Surrogate-model predictions for materials that may not exist.

Formula	Symmetry	Theory	Result
Fm-3m MgO(100) on Fm-3m KH(100)	-	ML-r²SCAN+rVV10 with HSE06 band edges	valence band discontinuity ΔE_v (positive if higher in MgO) -0.68 eV
Zn5TeSe4	R3m, #160	ML-r²SCAN	effective hole mass 0.54 m₀